GaN in P63mc, Pt-on-N substitution by ML-r2SCAN (remark: further charges may be stable) → transition level ε(−1/0) measured from the VBM 2.37 eV
BaTe2O6 in Cmcm, Cl on O's site by ML-r²SCAN with HSE06 band edges (remark: further charges may be stable) → transition level ε(−1/0) measured from the VBM 2.49 eV